* MgAg<sub>2</sub>(TeO<sub>3</sub>)<sub>2</sub> (#10): ML-r²SCAN shifted to the HSE06 gap n at 589 nm 2.2
* Y6MgZn2MoO15 (Pc), at 300 K: ML-DFT-r2SCAN percentage of lattice thermal conductivity from wave-like tunnelling 28
* Sr<sub>2</sub>Zn<sub>9</sub>Cr<sub>3</sub>Co<sub>3</sub>Cu<sub>7</sub> (#160): ML-DFT-r2SCAN interband imaginary permittivity ε″ at 1 eV 41
* La<sub>3</sub>NiMg<sub>4</sub> (#59): ML-DFT-r2SCAN rms band velocity at the Fermi level 2.8 ×10⁵ m/s